Estimated by a model fitted to DFT

film of ScNiBi(110) [F-43m] on Te(10-10) [P3_121] by ML-r2SCAN+rVV10 => W_sep 1.4 J m-2